Machine-learning estimates, not calculations

formula & case & method & rate-limiting migration barrier [eV] \\
\hline
HfO2 & As_O-V_O pair in the -1 charge state, monoclinic & ML-estimated HSE06 & 3.35 \\